# ML estimates for real and hypothetical materials (not simulated directly)

MoCoB (Pnma) by ML-r2SCAN → reflectance (650 nm) 62 %
V5N6 (P63/mcm) by ML-r2SCAN → reflectance (650 nm) 52 %